Surrogate-model predictions for possibly hypothetical materials (not simulated directly):

[ML-r2SCAN+rVV10] Hg3 Rb2 Te4 in Ibam, (123) slab: surface energy = 0.3 J/m2
[ML-DFT (r2SCAN)] Al1 Au6 Li3 in P2_1/m, (010) slab: surface energy = 0.8 J/m2
[ML-DFT (r2SCAN)] Li2 O7 Ta2 in Fd-3m, (111) slab: surface energy = 0.6 J/m2
[ML-r2SCAN+D3] Ag5 Zr1 in P4/mmm, (201) slab: surface energy = 1.2 J/m2